Within ML-r²SCAN, BRu7 [P-6m2, #187] is found to have a predicted band gap of 0.0 eV.
The interchange of one La atom and one Y atom in La10Y21H3N32 [P2/c, #13] (charge: 0) was studied in ML-r²SCAN, where its total energy change on exchanging the positions of two nearby atoms equals -0.3 eV.
amorphous Sb oxynitride with 17% N was studied in ML-r²SCAN (remark: a learned potential made the glass), where its energy of formation (E_form) equals -1.4 eV per atom.
The (114) face of Bi2O3 [P-4m2, #115] was studied in ML-r²SCAN+rVV10, where its valence band maximum below the vacuum level equals 5.1 eV.
An isolated Si solute atom in Sn [I41/amd, #141] was studied in ML-r²SCAN, where its solution energy E_sol (elemental solute reference) equals 0.9 eV.
The interchange of one Ca atom and one Ba atom in BaCa2P2 [P-3m1, #164] (charge: 0) was studied in ML-r²SCAN+rVV10, where its total energy change on exchanging the positions of two nearby atoms equals 0.9 eV.
The (102) face of Y2MgO4 [P21/m, #11] (from the bulk band edges) was studied in ML-HSE, where its valence band maximum below the vacuum level equals 6.2 eV.
Within ML-r²SCAN, La9Y6Ta3Ag2Rh8 [R3m] is found to have a formation energy from the elements of -0.5 eV per atom.